| Formula | Symmetry | Functional | Unscreened plasma frequency [eV] |
|---|---|---|---|
| MgPdNiSc | F-43m | ML-r²SCAN | 6.26 |
| AlZnCuAu | F-43m | ML-r²SCAN | 8.34 |
| Au3Cu27Ca4Sr2 | Amm2 | ML-r²SCAN | 4.39 |
| ordered La4Ge2.5Si0.5 | I-4 | ML-r²SCAN | 0.38 |
| Rh2Sc7Se2 | P-3m1 | ML-r²SCAN | 1.90 |
| RuMnMo2 | P4/mmm | ML-r²SCAN | 4.90 |
| Fe5CoRh2 | I4/mmm | ML-r²SCAN | 5.29 |
| AuY | Pm-3m | ML-r²SCAN | 5.77 |
| AgNb3 | Pm-3n | ML-r²SCAN | 3.82 |
| Zr2ScCu15Ir3Rh5 | P1 | ML-r²SCAN | 2.85 |
| Ir3W2B5 | P-6m2 | ML-r²SCAN | 4.76 |
| Al3Ni12Ge | P4/mmm | ML-r²SCAN | 3.15 |